Machine-learning estimates for known or invented materials (not first-principles results)

Compound, Symmetry, Case, Method, Vacuum work function [eV]
V7Sc3N2, "R-3m, no. 166", (10-11)-oriented surface, ML-r²SCAN, 3.20